According to ML-r2SCAN with HSE06 band edges, the N vacancy (VN) in Ba2N3Nb (C2/c, no. 15) (in the growth environment that most promotes this defect) (remark: further charges may be stable) has an E_form (EF at midgap) of -0.01 eV.

At the ML-r2SCAN+rVV10 with HSE06 band edges level, the Al vacancy (VAl) in Al2SeTe2 (Pm, no. 6) (in the growth environment that most promotes this defect) (remark: further charges may be stable) shows an E_form (EF at midgap) of 1.14 eV.

According to ML-r2SCAN with HSE06 band edges, Na on Pr's site in NaPrO2 (P21/c) (in the growth that favours it most) (remark: further charges may be stable) has an E_form (EF at midgap) of -0.20 eV.

According to ML-r2SCAN with HSE06 band edges, Al on the Se site (AlSe) in sodalite-type Al6O12SeSr4 (in the growth environment that most promotes this defect) (remark: further charges may be stable) has an E_form (EF at midgap) of 2.44 eV.

According to ML-r2SCAN+rVV10 with HSE06 band edges, the Se vacancy (VSe) in ordered Bi2Se1.5Te1.5 (Pmc21, no. 26) (in the growth environment that most promotes this defect) (remark: further charges may be stable) has an E_form (EF at midgap) of 0.57 eV.

At the ML model of the study of a defect (r2SCAN, against HSE06's band edges) level, Zn incorporated on the Ga sublattice (ZnGa) in Be2CuGaTe4 (I-42m, no. 121) (remark: further charges may be stable) shows a defect formation energy (DFE) with EF at the center of the band gap, under defect-favoring growth conditions of -0.26 eV.

According to ML-r2SCAN+rVV10 with HSE06 band edges, F incorporated on the S sublattice (FS) in wurtz-kesterite Ag2CdS4Sn (in the growth environment that most promotes this defect) (remark: further charges may be stable) has an E_form (EF at midgap) of 0.99 eV.

At the ML-r2SCAN+rVV10 with HSE06 band edges level, the O vacancy (VO) in O2SZn3 (I4/m, no. 87) (in the growth environment that most promotes this defect) (remark: further charges may be stable) shows an E_form (EF at midgap) of 0.66 eV.

At the ML-r2SCAN with HSE06 band edges level, Cl incorporated on the O sublattice (ClO) in Li2Mg2O12S3 (Pbcn, no. 60) (in the growth environment that most promotes this defect) (remark: further charges may be stable) shows an E_form (EF at midgap) of 2.18 eV.

According to an ML model of the study of a defect (r2SCAN+rVV10, against HSE06's band edges), Sc incorporated on the Ni sublattice (ScNi) in nickel(IV) oxide (NiO2) (P-3m1, no. 164) (remark: further charges may be stable) has a defect formation energy (DFE) with EF at the center of the band gap, under defect-favoring growth conditions of 2.83 eV.

According to ML-r2SCAN with HSE06 band edges, the Ge vacancy (VGe) in BaGeSn (Pnma, no. 62) (in the growth environment that most promotes this defect) (remark: further charges may be stable) has an E_form (EF at midgap) of 0.81 eV.

According to ML-r2SCAN+rVV10 with HSE06 band edges, O incorporated on the Sb sublattice (OSb) in SSb2Te2 (R-3m, no. 166) (in the growth environment that most promotes this defect) (remark: further charges may be stable) has an E_form (EF at midgap) of 1.30 eV.

According to an ML model of the study of a defect (r2SCAN, against HSE06's band edges), interstitial C in Cu2CdSnSe2S2 (C2) (remark: further charges may be stable) has a defect formation energy (DFE) with EF at the center of the band gap, under defect-favoring growth conditions of 4.04 eV.

At the ML model of the study of a defect (r2SCAN, against HSE06's band edges) level, Ni incorporated on the Cu sublattice (NiCu) in CuHgO8Pu2 (Pm, no. 6) (remark: further charges may be stable) shows a defect formation energy (DFE) with EF at the center of the band gap, under defect-favoring growth conditions of 0.37 eV.

At the ML model of the study of a defect (r2SCAN+rVV10, against HSE06's band edges) level, Na in an interstitial position (Na_i) in ordered CaSb0.125As0.875 (F-43m, no. 216) (remark: further charges may be stable) shows a defect formation energy (DFE) with EF at the center of the band gap, under defect-favoring growth conditions of 0.25 eV.

At the ML model of the study of a defect (r2SCAN, against HSE06's band edges) level, a H self-interstitial (H_i) in C3H8MgN2O6 (P212121, no. 19) (remark: further charges may be stable) shows a defect formation energy (DFE) with EF at the center of the band gap, under defect-favoring growth conditions of 1.64 eV.

According to ML-r2SCAN with HSE06 band edges, the O vacancy (VO) in Ba2GaNbO6 (I4/m, no. 87) (in the growth environment that most promotes this defect) (remark: further charges may be stable) has an E_form (EF at midgap) of 0.09 eV.

According to ML-r2SCAN+rVV10 with HSE06 band edges, Pd incorporated on the Sb sublattice (PdSb) in SbSe3Y (P21/m, no. 11) (in the growth environment that most promotes this defect) (remark: further charges may be stable) has an E_form (EF at midgap) of 0.71 eV.

According to ML-r2SCAN with HSE06 band edges, Ca incorporated on the Sn sublattice (CaSn) in CuS7SnTb3 (P63, no. 173) (in the growth environment that most promotes this defect) (remark: further charges may be stable) has an E_form (EF at midgap) of 2.11 eV.

At the ML-r2SCAN with HSE06 band edges level, I incorporated on the S sublattice (IS) in stannous sulfide (SnS) (Cmc21, no. 36) (in the growth environment that most promotes this defect) (remark: further charges may be stable) shows an E_form (EF at midgap) of 1.25 eV.

At the ML model of the study of a defect (r2SCAN, against HSE06's band edges) level, H in an interstitial position (H_i) in ordered GaSb0.125As0.875 (F-43m, no. 216) (remark: further charges may be stable) shows a defect formation energy (DFE) with EF at the center of the band gap, under defect-favoring growth conditions of 2.04 eV.

At the ML-r2SCAN+rVV10 with HSE06 band edges level, Mo incorporated on the Hf sublattice (MoHf) in HfSe3Tl2 (P21/m, no. 11) (in the growth environment that most promotes this defect) (remark: further charges may be stable) shows an E_form (EF at midgap) of 0.62 eV.

According to ML-r2SCAN with HSE06 band edges, the O vacancy (VO) in AlKNa2O15Si6 (Imma, no. 74) (in the growth environment that most promotes this defect) (remark: further charges may be stable) has an E_form (EF at midgap) of 1.12 eV.

At the ML-r2SCAN+rVV10 with HSE06 band edges level, Mg incorporated on the Al sublattice (MgAl) in AlGaInSb3 (Imm2, no. 44) (in the growth environment that most promotes this defect) (remark: further charges may be stable) shows an E_form (EF at midgap) of 0.20 eV.